Within ML-r2SCAN with HSE06 band edges, barium monosilicide on a β-Ga2O3(100) substrate (remark: this method failed a lab check) is found to have an n-type barrier height of 0.0 eV. Within ML-r2SCAN+rVV10, quasi-harmonic to first order, Ga6TeS10 in P63, #173 is found to have a r²SCAN orientation-averaged coefficient of linear thermal expansion at 300 K of 9 ppm/K. A (0001)-oriented surface of Ho6WO12 in R-3, #148 was studied in ML-r2SCAN meta-GGA (remark: 4f levels left out), where its ionization potential equals 6.2 eV. The (10-12) surface of BaAg5 in P6/mmm was studied in ML-r2SCAN meta-GGA, where its surface formation energy equals 0.7 J/m^2.